A fitted model's guesses for real and hypothetical materials (not first-principles results).

| crystal | space group | system | theory | remark | result |
|---|---|---|---|---|---|
| In₀.₂₅Al₀.₁₂₅Ga₀.₆₂₅As/In₀.₈₇₅Ga₀.₁₂₅As₀.₂₅P₀.₇₅ heterostructure grown on In₀.₃₇₅Al₀.₆₂₅As(001) | - | - | ML-HSE06 + spin-orbit coupling | this method failed a lab check | ΔEc (second layer relative to the first layer) 0.0 eV |
| BiY₀.₂₅Al₀.₇₅O₃/BaTi₀.₇₅Zr₀.₂₅O₃ heterostructure grown on Ba₀.₅Ca₀.₅HfO₃(001) | - | - | an ML model of a dielectric-dependent hybrid + spin-orbit coupling | this method failed a lab check | ΔEc (second layer relative to the first layer) -0.2 eV |
| Cs2CdGe4 | Fddd | (001) surface | ML-r2SCAN | - | γ_surf 0.2 J m-2 |
| Co(0001) on top of α-cristobalite-type SiO₂(001) | - | - | ML-r2SCAN+rVV10 | this method failed a lab check | reversible work per unit area to separate the interface into two free surfaces 2.0 J m-2 |